Formula & Space group & System & Theory & Remark & Result \\
\hline
tetragonal CuAlSr$_{2}$ & P4/mmm, #123 & - & ML-r2SCAN & probably metallic, and in good metals electrons carry most of the heat & glass limit of κ$_{lat}$ 0.47 W/m-K \\
MnRh2Si3 & Pmm2 & - & ML-r2SCAN & - & calculated density 7.2 g/cm³ \\
orthorhombic SnCa$_{2}$GeN$_{4}$ & Pmn2$_{1}$, #31 & Ge vacancy & ML-r²SCAN with HSE06 band edges & further charges may be stable & (0/1+) defect level below the bottom of the conduction band 0.7 eV \\
triclinic C$_{11}$H$_{10}$ClNO$_{2}$S & P$\bar{1}$, #2 & - & ML-r²SCAN+rVV10 shifted to the HSE06 gap & - & α$_{direct}$ at λ = 589 nm 0 per μm \\